Read every value below as a machine-learned estimate of what the stated method would give, not as a calculation or measurement. Some random noise has been added.

Note on a substitutional S atom paired with the Pt interstitial in diamond-cubic Ge: binding energy (positive if they attract) (between neutral defects) with estimated HSE is about 1.58 eV.
Our estimated HSE estimate of the association energy (neutral pair from neutral constituents, energy released on pairing) for Ti on Ge's site next to interstitial C in diamond-cubic Ge (Fd-3m) is 2.2 eV.
The table lists the estimated HSE binding energy (positive if they attract) (between neutral defects) for In on Si's site next to W on Ge's site in zinc-blende SiGe (F-43m, an ordered alloy) as 0.7 eV.
The table lists the estimated HSE incremental binding energy (separate cluster and interstitial minus the combined complex, all neutral) for a dopant-vacancy complex of composition NV in diamond cubic elemental silicon (Fd3̄m) after capturing interstitial niobium as about 3.25 eV.
